Machine-learning estimates, not calculations

[ML-predicted HSE06] hexagonal gallium nitride, Mn substitutional on Ga complexed with a Ge substitutional on Ga (remark: shallow levels aren't counted): charge-state transition level (+/0) referenced to the VBM = 1.17 eV
[estimated HSE06] ferroelectric orthorhombic hafnium oxide, W substitutional on Hf complexed with a Mg substitutional on Hf (remark: shallow levels aren't counted): charge-state transition level (3+/2+) referenced to the VBM = 0.41 eV
[surrogate HSE06] h-boron nitride [P6_3/mmc], Li interstitial defect complexed with a C substitutional on B (remark: shallow levels aren't counted): charge-state transition level (0/−) referenced to the VBM = 5.23 eV
[ML-predicted HSE06] 4H-silicon carbide [P6_3mc], S substitutional on C complexed with a Mg substitutional on C (remark: shallow levels aren't counted): charge-state transition level (3+/2+) referenced to the VBM = 0.19 eV
[ML-estimated HSE06] monoclinic ZrO2 [P21/c], Mg on Zr's site next to interstitial O (remark: shallow levels aren't counted): charge-state transition level (2−/4−) referenced to the VBM = 2.93 eV
[ML-predicted HSE06] HfZrO4 [Pc], Ca on Hf's site next to interstitial F, an ordered alloy (remark: shallow levels aren't counted): charge-state transition level (−/3−) referenced to the VBM = 1.8 eV
[ML-HSE06] rhombohedral LaAlO3 [R-3c], P on La's site next to Y on Al's site (remark: shallow levels aren't counted): charge-state transition level (0/2−) referenced to the VBM = 4.1 eV
[ML-estimated HSE06] ceria (CeO2), Ce vacancy defect complexed with a P substitutional on O (remark: shallow levels aren't counted): charge-state transition level (5+/3+) referenced to the VBM = 1.17 eV
[ML-estimated HSE06] diamond cubic silicon, substitutional Pt complexed with substitutional Au (remark: shallow levels aren't counted): charge-state transition level (−/2−) referenced to the VBM = 1.04 eV
[surrogate HSE06] α-germanium, N interstitial defect complexed with substitutional As (remark: shallow levels aren't counted): charge-state transition level (+/0) referenced to the VBM = 0.07 eV
[surrogate HSE06] θ-alumina [C2/m], Lu substitutional on Al complexed with a C substitutional on Al (remark: shallow levels aren't counted): charge-state transition level (2−/4−) referenced to the VBM = 6.3 eV
[surrogate HSE06] w-aluminum nitride, La substitutional on Al complexed with a Ca substitutional on Al (remark: shallow levels aren't counted): charge-state transition level (0/−) referenced to the VBM = 1.26 eV